Machine-learning estimates, not calculations

We ran ML-estimated r²SCAN+rVV10 on a SrPd5(0001)/SrCaSn(100) stack (remark: this method failed a lab check: work of separation) and found that its work of separation per unit area is 2.54 J/m².
When a Ti2GaN(0001)/La2O2Te(103) stack is calculated with ML-estimated r²SCAN+rVV10 (remark: this method failed a lab check: work of separation), the work of separation per unit area is 1.82 J/m².